Machine-learning estimates, not calculations

| formula | functional | remark | W_sep [J/m2] |
|---|---|---|---|
| LaCuOS(001)/MgAl2O4(100) junction | ML-estimated r2SCAN+rVV10 | - | 1.38 |
| P-6m2 LiPd(10-11) on I4/mcm Ni2B(211) | ML-estimated r2SCAN+rVV10 | - | 3.23 |
| TiGa3(112)/bcc W(110) junction | ML-estimated r2SCAN+rVV10 | - | 4.11 |
| Sn(101)/LaBO3(011) junction | ML-estimated r2SCAN+rVV10 | this method failed a lab check: work of separation | 0.47 |
| Zr(0001)/Ti-terminated Ti2AlC(0001) interface | ML-estimated r2SCAN+rVV10 | this method has passed no lab check, and failed one on pairs that react | 4 |
| P63/mmc Co(10-10) on Fddd RuGa2(001) | ML-estimated r2SCAN+rVV10 | this method failed a lab check: work of separation | 3.72 |
| V3S(110)/CaCd2Sb2(0001) junction | ML-estimated r2SCAN+rVV10 | this method failed a lab check: work of separation | 1.35 |
| TiSe2(0001)/GaAs(100) junction | ML-estimated r2SCAN+rVV10 | this method failed a lab check: work of separation | 0.39 |
| Fd-3m ScNi2(100) on P4/mmm MnGa(001) | ML-estimated r2SCAN+rVV10 | - | 3.67 |
| MgPSe3(0001)/CaSc2O4(100) junction | ML-estimated r2SCAN+rVV10 | - | 0.38 |
| Pnma FeB(001) on P63/mmc PtSb(10-10) | ML-estimated r2SCAN+rVV10 | - | 2.28 |
| Ta2N(10-10)/AlGaN2(100) [wurtzite (11-20)] junction | ML-estimated r2SCAN+rVV10 | this method failed a lab check: work of separation | 3.74 |
| P63/mmc Tl(0001) on R3m NiS(11-20) | ML-estimated r2SCAN+rVV10 | - | 1.09 |
| Zr5Al3C(0001)/Zr5Si3(0001) junction | ML-estimated r2SCAN+rVV10 | - | 4.1 |
| HfRu(110)/NbP(001) junction | ML-estimated r2SCAN+rVV10 | - | 4.24 |
| Ta(110) on TaB(101) (CrB structure) | ML-estimated r2SCAN+rVV10 | this method has passed no lab check, and failed one on pairs that react | 4.84 |
| P-3m1 TiTe2(0001) on R-3 CrBr3(0001) | ML-estimated r2SCAN+rVV10 | this method failed a lab check: work of separation | 0.28 |
| TiW(100) [bcc (100)]/Re(10-10) junction | ML-estimated r2SCAN+rVV10 | - | 4.99 |
| Ag2F(01-11)/P2O5(100) junction | ML-estimated r2SCAN+rVV10 | this method failed a lab check: work of separation | 0.27 |
| Pnma TiSi(110) on P-3m1 Cs2PtC2(10-10) | ML-estimated r2SCAN+rVV10 | this method failed a lab check: work of separation | 0.73 |
| AgGaTe2(110)/KErS2(10-14) junction | ML-estimated r2SCAN+rVV10 | - | 0.46 |
| NbB(111)/PbZrO3(011) junction | ML-estimated r2SCAN+rVV10 | this method failed a lab check: work of separation | 1.89 |
| YSi(010)/Ba3SnO(110) junction | ML-estimated r2SCAN+rVV10 | - | 0.68 |
| In(101)/LaPd3(111) junction | ML-estimated r2SCAN+rVV10 | - | 2.11 |
| Tm(0001)/Ag3Sn(001) junction | ML-estimated r2SCAN+rVV10 | - | 2.71 |
| Mo3Ge(111)/Cu2ZnSiS4(010) junction | ML-estimated r2SCAN+rVV10 | this method failed a lab check: work of separation | 2.14 |
| Li2Te(111)/ZnSe(100) junction | ML-estimated r2SCAN+rVV10 | - | 0.61 |
| NbIr(110)/Na(110) junction | ML-estimated r2SCAN+rVV10 | - | 1.39 |
| Cu6Sn5(001)/Ag(100) junction | ML-estimated r2SCAN+rVV10 | - | 1.89 |
| Fm-3m ZrB12(111) on I4/mmm In(101) | ML-estimated r2SCAN+rVV10 | - | 1.72 |
| Sb(0001)/Nb2C(0001) interface | ML-estimated r2SCAN+rVV10 | this method has passed no lab check, and failed one on pairs that react | 2.16 |
| HfC(100)/Ta3Al2C(100) junction | ML-estimated r2SCAN+rVV10 | - | 3.36 |